Estimated by a model fitted to DFT

## Ga2O3 in C2/m, W migration by the interstitial mechanism, β-phase, charge +3
estimated r2SCAN meta-GGA results
migration barrier: 1.39 eV

## zinc-blende aluminium arsenide in F4̄3m, No. 216, hydrogen–nitrogen complex (Hᵢ–Nᵢ)
estimated HSE06 hybrid DFT results
remark: shallow levels aren't counted
transition level above valence band (0/-2): 1.95 eV